# ML estimates for possibly hypothetical materials (not simulated directly)

We ran ML-r2SCAN meta-GGA on CuMg(SO4)2 (P21/c) (remark: without LO-TO splitting) and found that its top optical phonon is 1257 cm⁻¹.